HfCu2Zn5 (space group P-1, no. 2) was studied in ML-DFT-r2SCAN, where its solar absorptance αs (opaque) equals 36.1 %.

Within ML-DFT-r2SCAN, SmNiSi3 (space group Cmmm, no. 65) is found to have a solar absorptance αs (opaque) of 47.4 %.

Ti3Pt4 (space group R-3, no. 148) was studied in ML-DFT-r2SCAN, where its solar absorptance αs (opaque) equals 42.4 %.

Within ML-DFT-r2SCAN, CaRhAu3 (space group P63/mmc, no. 194) is found to have a solar absorptance αs (opaque) of 41.9 %.

Within ML-DFT-r2SCAN, BaZr3NiAu (space group R3m, no. 160) is found to have a solar absorptance αs (opaque) of 43.3 %.

Within ML-DFT-r2SCAN, MgIrIn (space group Cmcm, no. 63) is found to have a solar absorptance αs (opaque) of 44.6 %.

Within ML-DFT-r2SCAN, La2Ni3Te7S6 (space group R3m) is found to have a solar absorptance αs (opaque) of 58.3 %.

Ba2GeP7PdAu3 (space group Cmcm, no. 63) was studied in ML-DFT-r2SCAN, where its solar absorptance αs (opaque) equals 55.4 %.